Surrogate-model predictions

[ML-r2SCAN+rVV10] Ce(111) on rock salt-type HfC(110) (remark: this method has passed no lab check, and failed one on pairs that react): W_sep = 4.09 J/m²
[ML-r2SCAN+rVV10] Pm-3m TiTc(100) on Im-3m Cr(100): W_sep = 4.93 J/m²
[ML-r2SCAN+rVV10] I4/mmm TiGa3(101) on Fm-3m NaCl(100) (remark: this method failed a lab check: work of separation): W_sep = 0.34 J/m²
[ML-r2SCAN+rVV10] Fm-3m Ac(100)/Fm-3m Ca(100) junction: W_sep = 1.33 J/m²
[ML-r2SCAN+rVV10] P4_2/nmc Nb4O5(100)/P-42_1m BaS3(001) junction (remark: this method failed a lab check: work of separation): W_sep = 2.92 J/m²
[ML-r2SCAN+rVV10] P4_132 Nb3Al2C(110)/Pm-3m VTc(110) junction: W_sep = 4.29 J/m²
[ML-r2SCAN+rVV10] Cu3Au(111) on rutile-type MgF2(101) (remark: this method failed a lab check: a work of adhesion's change between two substrates): W_sep = 0.63 J/m²
[ML-r2SCAN+rVV10] P-6m2 NbN(10-10)/Amm2 BaTiO3(010) junction (remark: this method failed a lab check: work of separation): W_sep = 1.07 J/m²
[ML-r2SCAN+rVV10] P6/mmm YCu5(0001)/Fm-3m Mg2Si(111) junction (remark: this method failed a lab check: work of separation): W_sep = 1.84 J/m²
[ML-r2SCAN+rVV10] Cmcm Pd3S(001)/F-43m GaN(100) junction (remark: this method failed a lab check: work of separation): W_sep = 3.32 J/m²
[ML-r2SCAN+rVV10] Fd-3m ZrW2(110) on P-421m BaTe3(001) (remark: this method failed a lab check: work of separation): W_sep = 2.66 J/m²
[ML-r2SCAN+rVV10] P6_322 Ni3N(11-21)/Pnnm Bi2O2S(021) junction (remark: this method failed a lab check: work of separation): W_sep = 1.23 J/m²
[ML-r2SCAN+rVV10] Fd-3m LiGa(100)/I-4 ZnIn2Te4(001) junction (remark: this method failed a lab check: work of separation): W_sep = 1.21 J/m²
[ML-r2SCAN+rVV10] P-3m1 Ni2In3(01-11)/Cc Cu2GeSe3(010) junction (remark: this method failed a lab check: work of separation): W_sep = 1.2 J/m²
[ML-r2SCAN+rVV10] Pm-3n Mo3Si(100)/P6_3/mmc Tm(10-10) junction: W_sep = 3.47 J/m²
[ML-r2SCAN+rVV10] La(111) on NiGe(210) (MnP structure) (remark: this method has passed no lab check, and failed one on pairs that react): W_sep = 2.95 J/m²
[ML-r2SCAN+rVV10] Pm-3m Rb3AuO(100)/Pnma MoO3(100) junction: W_sep = 0.97 J/m²
[ML-r2SCAN+rVV10] I-42d CuBSe2(110)/Pnma Sr3SiO(100) junction: W_sep = 1.25 J/m²
[ML-r2SCAN+rVV10] Fd-3m SrPd2(100) on Fm-3m KH(100) (remark: this method failed a lab check: work of separation): W_sep = 1.12 J/m²
[ML-r2SCAN+rVV10] Pm-3m ZrIr3(111)/Fm-3m Rh(100) junction: W_sep = 5.16 J/m²
[ML-r2SCAN+rVV10] Pm-3m NbRh3(100)/I-4 Cu2ZnSnS4(100) junction (remark: this method failed a lab check: work of separation): W_sep = 2.91 J/m²
[ML-r2SCAN+rVV10] Cmcm TiSi2(010) on P4/mmm TiAl(101): W_sep = 3.74 J/m²
[ML-r2SCAN+rVV10] Fm-3m Cs2PbCl6(100)/P3_121 Te(10-10) junction: W_sep = 0.15 J/m²
[ML-r2SCAN+rVV10] C2/c Li3TaO4(001)/Fd-3m CoAl2O4(100) junction: W_sep = 1.88 J/m²
[ML-r2SCAN+rVV10] Ti(0001) on LiAlO2(100) (γ-LiAlO2 structure) (remark: this method failed a lab check: a work of adhesion's change between two substrates): W_sep = 1.28 J/m²
[ML-r2SCAN+rVV10] R-3m YOF(0001)/C2/c Ta2O5(110) junction: W_sep = 0.78 J/m²
[ML-r2SCAN+rVV10] P6/mmm YSi2(10-11)/Pm-3m PrMg(110) junction: W_sep = 1.98 J/m²
[ML-r2SCAN+rVV10] I4/mcm SrS2(100) on P-3m1 CaZn2As2(10-11): W_sep = 0.66 J/m²
[ML-r2SCAN+rVV10] P-3m1 Ni2In3(0001)/Fm-3m Au(111) junction: W_sep = 2.21 J/m²
[ML-r2SCAN+rVV10] P4/mmm Sr2Nb5O9(001)/Pnnm CuSe2(010) junction: W_sep = 1.33 J/m²
[ML-r2SCAN+rVV10] I4/mmm Pt2Si(112)/P-3m1 Pr2O3(0001) junction (remark: this method failed a lab check: work of separation): W_sep = 1.44 J/m²
[ML-r2SCAN+rVV10] P2_13 PtAl(110)/R-3c Al2O3(01-12) junction (remark: this method failed a lab check: work of separation): W_sep = 1.85 J/m²